| crystal | space group | case | theory | remark | result |
|---|---|---|---|---|---|
| Mn2In2O7 | Fd-3m | (110) surface | an ML model of the study of adsorption in HSE06 (starting from r2SCAN's structures) | - | CO adsorption energy (HSE06) -0.98 eV |
| monoclinic KGa2Sn2H3O9 | P2_1/c | - | ML-DFT-r2SCAN | - | B_0 88 GPa |
| Ta | Im-3m | dilute Mn solute | ML-DFT-r2SCAN | - | dissolution energy from the elemental solute 0.27 eV |
| orthorhombic SrSc2Si3 | Pnma | - | ML-DFT-r2SCAN | - | shear modulus G 49 GPa |
| BaYAgTe3 | Cmcm | - | ML-DFT-r2SCAN | - | electron band mass 0.55 m₀ |
| MgSe1−xTex (x = 0.875)/ZnxMg1−xTe (x = 0.4375) heterojunction on a (001) CdTe substrate | - | - | ML-HSE06 + spin-orbit coupling | this method failed a lab check | valence-band edge of the first layer above that of the second layer -0.41 eV |
| amorphous MgO-SiO₂-Sc₂O₃ (molar ratio 63.8:28.1:8.1) | - | - | ML-DFT-HSE06 | a learned potential made the glass | estimated E_gap (incl. tail states) 5.20 eV |
| AlSbSe3 | P1 | interstitial H | an ML model of the study of a defect (r2SCAN+rVV10, against HSE06's band edges) | further charges may be stable | formation energy of the defect with the Fermi level at mid-gap, under growth conditions that favour it 1.18 eV |
| Fd-3m MgRh2O4(100) on I-42d CdSnAs2(100) | - | - | ML-r2SCAN+rVV10 with HSE06 band edges | - | valence-band edge of the film above that of the substrate -0.99 eV |
| Ge/MgS1−xSex (x = 0.5) heterojunction on a (001) Si substrate | - | - | ML-HSE06 + spin-orbit coupling | this method failed a lab check | conduction-band edge of the second layer above that of the first layer 0.21 eV |
| SrLaTi2V2N4 | C2 | - | ML-DFT-r2SCAN | - | estimated E_gap 0.00 eV |
| Sr2La4Ga12Ni2Pt7 | I41/a | - | ML-DFT-r2SCAN | - | shear modulus G 34.6 GPa |
| La2CuIn3 | P-6m2 | (0001) surface | ML-DFT-r2SCAN | - | surface energy σ 1.03 J m-2 |
| tetragonal ThPS | P4/nmm | - | ML-r2SCAN+rVV10 | - | shear modulus G 55 GPa |
| monoclinic Si14H10I2Cu2N4 | C2/c | - | ML-r2SCAN+rVV10 | - | electron band mass 1.31 m₀ |
| monoclinic Ca2SiO2S2 | P2_1/m | - | ML-DFT-r2SCAN | - | electron band mass 0.75 m₀ |